compound, theory, areal energy density of the interface [J/m²]
ScSi/BP (001) metal-semiconductor junction, ML-r2SCAN, 0.68
Y3Si5/AlSb (001) metal-semiconductor junction, ML-r2SCAN, 0.31
Nb3Sn/GaP (100) metal-semiconductor junction, ML-r2SCAN, 0.29
Hf3Rh5/Cd2SeTe (110) metal-semiconductor junction, ML-r2SCAN, 0.81
WB2/3C-SiC (100) metal-semiconductor junction, ML-r2SCAN, 2.07
Ca2In on InGaAs2(001), ML-r2SCAN, -1.26
TiS/AlSb (110) metal-semiconductor junction, ML-r2SCAN, 0.81
Y on CdZnTe2(110), ML-r2SCAN, -2.14
YRh/6H-SiC (000-1) metal-semiconductor junction, ML-r2SCAN, 1.28
Zr/AlP (110) metal-semiconductor junction, ML-r2SCAN, -0.94
MnSb/Si (111) metal-semiconductor junction, ML-r2SCAN, 1.61
W5Si3/BP (001) metal-semiconductor junction, ML-r2SCAN, 1.72